Machine-learning estimates, not calculations

low quartz (SiO2), vacancy left by a missing Si atom with C at an interstitial site as its nearest neighbour | ML-estimated HSE06 | binding energy (positive if they attract) (v_Si(-1) + C_i(0) → v_Si–C_i(-1)): 6.3 eV
4H-carborundum, defect pair of a substitutional bromine impurity at the carbon site and a substitutional vanadium impurity at the silicon site | surrogate HSE06 | binding energy for Br_C⁰ + vanadium_Si⁻ ⇌ (Br_C–vanadium_Si)⁻ (positive = bound): 1.35 eV
monoclinic HfO2 (P21/c), first-neighbour pair formed by the N interstitial and Lu substituting for Hf | ML-estimated HSE06 | binding energy of the pair in charge state +2: 1.11 eV
diamond cubic Si (Fd-3m), Se on Si's site next to interstitial Na | estimated HSE06 | neutral complex dissociation energy: 0.57 eV
wurtzite GaN, Si on Ga's site next to a vacancy of Ga | estimated HSE06 | binding energy evaluated at the valence band's top: -0.3 eV
monoclinic ZrO2 (P21/c), B_Zr-Ta_Zr pair | ML-estimated HSE06 | binding energy (positive if they attract) (B_Zr(+1) + Ta_Zr(+1) → B_Zr–Ta_Zr(+2)): 0.1 eV
alpha-Al2O3, Be on Al's site next to Lu on Al's site | ML-HSE06 | reaction energy gain for Be_Al(+1) + Lu_Al(0) → Be_Al–Lu_Al(+1): 0.63 eV